- MgH₂(100) [P4₂/mnm] deposited on Y₆WO₁₂(112̄0) [R3̄]: ML-r2SCAN+rVV10 with HSE06 band edges conduction offset (film less substrate) 0.5 eV
- V₄GeC₂Ga [P6̄m2]: ML-r²SCAN interband ε2 (2 eV) 19